crystal; functional; remark; estimated Tauc gap [eV]
In0.89W0.06Te0.05O1.61 glass; ML-r2SCAN with HSE06's shift; "a learned potential made the glass; this method failed a lab check"; 2.56
amorphous Co67Sr33 oxide; ML-r2SCAN with HSE06's shift; "a learned potential made the glass; this method failed a lab check"; 3.75
Y0.78Ge0.14Ca0.08O1.53 glass; ML-r2SCAN with HSE06's shift; "a learned potential made the glass; this method failed a lab check"; 5.03
Sb0.52S0.41Ge0.07 glass; ML-r2SCAN with HSE06's shift; "a learned potential made the glass; this method failed a lab check"; 0.66
Ta0.59Sc0.41O2.09 glass; ML-r2SCAN with HSE06's shift; "a learned potential made the glass; this method failed a lab check"; 4.83
barium tantalum oxynitride glass (Ba0.63Ta0.37O1.441N0.076); ML-r2SCAN with HSE06's shift; "a learned potential made the glass; this method failed a lab check"; 4.70
Te0.76Ta0.24O2.12 glass; ML-r2SCAN with HSE06's shift; "a learned potential made the glass; this method failed a lab check"; 3.67
amorphous Al50Sb8Se42; ML-r2SCAN with HSE06's shift; "a learned potential made the glass; this method failed a lab check"; 1.89
amorphous Zr72Co28 oxynitride with 25% N; ML-r2SCAN with HSE06's shift; "a learned potential made the glass; this method failed a lab check"; 3.37
amorphous In85Al8Zn7 oxide; ML-r2SCAN with HSE06's shift; "a learned potential made the glass; this method failed a lab check"; 2.08
silicon magnesium calcium oxynitride glass (Si0.58Mg0.39Ca0.03O1.072N0.339); ML-r2SCAN with HSE06's shift; "a learned potential made the glass; this method failed a lab check"; 5.33
Te0.71In0.12S0.1Sb0.07 glass; ML-r2SCAN with HSE06's shift; "a learned potential made the glass; this method failed a lab check"; 0.62
boron silicon oxynitride glass (B0.58Si0.42O0.873N0.558); ML-r2SCAN with HSE06's shift; "a learned potential made the glass; this method failed a lab check"; 5.15
La0.61Hf0.15Pb0.12Bi0.12O1.52 glass; ML-r2SCAN with HSE06's shift; "a learned potential made the glass; this method failed a lab check"; 3.43
amorphous Ni84Ca16 oxynitride with 41% N; ML-r2SCAN with HSE06's shift; "a learned potential made the glass; this method failed a lab check"; 2.96
amorphous Zr37Ca32Si31 oxide; ML-r2SCAN with HSE06's shift; "a learned potential made the glass; this method failed a lab check"; 5.54
Si0.5P0.27Ti0.23O2.14 glass; ML-r2SCAN with HSE06's shift; "a learned potential made the glass; this method failed a lab check"; 4.54
Te0.76Si0.17Y0.07O1.96 glass; ML-r2SCAN with HSE06's shift; "a learned potential made the glass; this method failed a lab check"; 3.68
Si0.79La0.21O1.9 glass; ML-r2SCAN with HSE06's shift; "a learned potential made the glass; this method failed a lab check"; 6.58
amorphous Al52Y27Ca21 oxynitride with 47% N; ML-r2SCAN with HSE06's shift; "a learned potential made the glass; this method failed a lab check"; 3.73
Hf0.65Y0.28Ti0.07O1.86 glass; ML-r2SCAN with HSE06's shift; "a learned potential made the glass; this method failed a lab check"; 4.57
Ta0.75La0.25O2.25 glass; ML-r2SCAN with HSE06's shift; "a learned potential made the glass; this method failed a lab check"; 4.82
Ge0.44Te0.29Si0.27 glass; ML-r2SCAN with HSE06's shift; "a learned potential made the glass; this method failed a lab check"; 0.58
amorphous Ge28Te43S22Se7; ML-r2SCAN with HSE06's shift; "a learned potential made the glass; this method failed a lab check"; 0.85